Estimated by a model fitted to DFT

ML-estimated r2SCAN+rVV10 run on Au(111) on top of CuAl2(101) finished: work of separation = 2.7 J/m²
ML-estimated r2SCAN+rVV10 run on Sc(0001) on CaMoO4(001) (scheelite structure) (remark: this method failed a lab check: a work of adhesion's change between two substrates) finished: work of separation = 3.3 J/m²